Task: estimate the ML-r2SCAN+U result for monoclinic Fe4Ti5O16 (C2/c, #15).
Answer: distance to the next valence band of its spin 0.010 eV

Q: What does ML-r2SCAN+U give for monoclinic InLiGe2O6 (C2/c, #15) (at 300 K)?
A: The four phonon percent of heat carrying phonons scattering is 10.0.